Surrogate-model predictions

formula  space group  system  functional  binding energy (positive if they attract) (between neutral defects) [eV]
2H-WS2  P63/mmc  O on S's site next to interstitial vanadium (V, which isn't a vacancy)  ML-predicted HSE  0.19